Surrogate-model predictions

[estimated HSE06] 3C-SiC, sodium at a carbon site paired with interstitial fluorine: charge-neutral pair binding energy = 3.25 eV
[surrogate HSE06] silicon, nearest-neighbor pair of a cobalt atom at an interstitial site and bismuth replacing a silicon atom: binding energy with the Fermi level at mid-gap = -0.42 eV